Rough figures, taken from calculations and perturbed at random.

Approximate HSE06 predicts the binding energy (positive if they attract) (between neutral defects) for the carbon-carbon pair (CO–CO) in monoclinic HfZrO4 (Pc, monoclinic, modeled as an ordered alloy) (remark: a level of C_O–C_O may be missing) to be about 4.81 eV.
Q: What is the approximate HSE06 binding energy (positive if they attract) (Fermi level at the conduction band's bottom) for the phosphorus-lithium pair (P_N–Li_i) in α-GaN? A: 0.49 eV.
As for the interface between the Si0.75Ge0.25 film and the Si(110) substrate (remark: the alloy is an ordered stand-in), the valence band offset (Si0.75Ge0.25 less Si) with approximate r2SCAN comes out at 0.17 eV.
At the approximate r2SCAN level, the upper bound on the migration barrier (in all three dimensions) for diffusion of the La_Y-V_Y complex in rhombohedral YOF (triply negative) is 4.3 eV.
Method: approximate r2SCAN; property: segregation energy (from the interior of In0.5Al0.5P); structure: Mg substituting for Al, Ga or In at the In0.5Al0.5P/In0.5Ga0.5P(001) interface (areal density 1.55 × 10¹⁴ cm⁻²); value: about -0.1 eV.
As for Hf on Ga's site next to Li on Ga's site in β-Ga2O3 (C2/m), the binding energy (positive if they attract) (Hf_Ga(+1) + Li_Ga(0) → Hf_Ga–Li_Ga(+1)) with approximate HSE06 comes out at about -0.1 eV.
In approximate r²SCAN+rVV10 with HSE06 band edges, the hole barrier associated with the HoRh(110) [Pm-3m]/MgAl2C2(0001) [P-3m1] contact (remark: this method failed a lab check: a barrier's change between two metals on one substrate; 4f levels left out) is about 1.13 eV.
The short answer is that the approximate HSE06 conduction band offset (In0.5Ga0.5P less GaAs) for the interface between In0.5Ga0.5P and the GaAs(001) substrate is about 0.14 eV.
